# Surrogate-model predictions for materials that may not exist (not calculations)

## Td-MoTe2/single-layer TiS3 junction
ML-r2SCAN+rVV10 with HSE06 band edges results
remark: this method failed a lab check
n-SBH: 0.35 eV

## Cu3Au(111)/single-layer MoSSe (Se side down) junction
ML-r2SCAN+rVV10 with HSE06 band edges results
remark: this method failed a lab check
n-SBH: 0.76 eV